Estimates from a network trained on simulations for real and hypothetical materials (not calculations)

## two-layer TaCoTe2
ML-r²SCAN+rVV10 results
remark: this method failed a lab check
work of separation: 0.37 J/m²

## two-layer ZrTaS4
ML-r²SCAN+rVV10 results
remark: this method failed a lab check
work of separation: 0.32 J/m²

## two-layer VGaTe3
ML-r²SCAN+rVV10 results
remark: this method failed a lab check
work of separation: 0.28 J/m²

## two-layer MoCu2Se4
ML-r²SCAN+rVV10 results
remark: this method failed a lab check
work of separation: 0.32 J/m²

## two-layer NbVTe4
ML-r²SCAN+rVV10 results
remark: this method failed a lab check
work of separation: 0.36 J/m²

## two-layer ScOBr
ML-r²SCAN+rVV10 results
remark: this method failed a lab check
work of separation: 0.21 J/m²

## bilayer SiAs
ML-r²SCAN+rVV10 results
remark: this method failed a lab check
work of separation: 0.26 J/m²

## two-layer MnO(OH)2
ML-r²SCAN+rVV10 results
remark: this method failed a lab check
work of separation: 0.82 J/m²